Estimates for ideal, clean interfaces

With estimated r2SCAN+rVV10, we obtain for the Cu(001)/NbSi2(11−21) (C40 structure) interface (remark: this method has passed no lab check, and failed one on pairs that react) an ideal work of separation of 3.19 J m-2.